Wherever a method is named below, the value is a machine-learned estimate of what it would give, not a calculation or measurement. Some random noise has been added.

Note on a dopant-vacancy complex of composition B3SnV in silicon (remark: all defects neutral): overall binding energy with ML-HSE06 is 2.9 eV.
In this work, the pair binding energy for the B_Si substitutional defect as a nearest neighbour of Cd on the Ge sublattice in SiGe (remark: all defects neutral) at the ML-HSE06 level is 0.6 eV.
In this work, the neutral-pair binding energy for an interstitial B atom and a single C interstitial in adjacent positions in the SiGe, ordered as zinc blende (the real alloy is random) lattice at the ML-HSE06 level is 3.2 eV.
Modelling a vacant site bordered by two S in substitutional positions in germanium with interstitial Na attached with ML-HSE06, one finds that the trapping energy (energy released when the neutral cluster binds one more neutral interstitial) is about 2.2 eV.
The predicted pair binding strength (energy by which the neutral pair lies below its separate neutral constituents) for a pair of adjacent defects in SiGe (F-43m) comprising Ag at an interstitial site and the Se_Si substitutional defect, using ML-HSE06, is 0.9 eV.
Applied to the nearest-neighbour configuration of B occupying one Si site and substitutional S in silicon, ML-HSE06 gives the binding energy (separated minus paired, all defects neutral) as about 1.3 eV.
The ML-HSE06 value of the binding energy (cost of moving the two defects far apart, all species neutral) for a pair of adjacent defects in silicon comprising the C_i defect and interstitial vanadium is 1.8 eV.
Note that the ML-HSE06 neutral-interstitial binding energy for the dopant-decorated vacancy CV in germanium with a single Ni interstitial attached is 3.8 eV.
At the ML-HSE06 level, the pair binding energy for Nb at a site normally held by Ge in the first coordination shell of the Pd interstitial in germanium (remark: all defects neutral) is 0.6 eV.
Turning to one Al atom in an interstitial position bound to the vacancy-dopant cluster Bi4V in Si, the ML-HSE06 interstitial trapping energy (energy before capture minus energy after, neutral charge states throughout) amounts to 1.0 eV.
Our ML-HSE06 estimate of the vacancy-dopant cluster binding energy (amount by which the neutral cluster lies below all its isolated neutral parts) for a vacancy decorated with one In and two S on adjacent substitutional sites in Si (Fd-3m) is 7.8 eV.
Result for interstitial Ag added to the vacancy-centred Sn4V cluster in Ge (remark: all defects neutral), ML-HSE06 level, interstitial-to-cluster binding energy: 1.7 eV.
Question: For SiGe, ordered as zinc blende (the real alloy is random) containing Ag at an interstitial site and the Al_i defect as nearest neighbours, what is the pair dissociation energy (energy needed to split the neutral pair into isolated neutral defects) in ML-HSE06? Answer: about 0.5 eV.
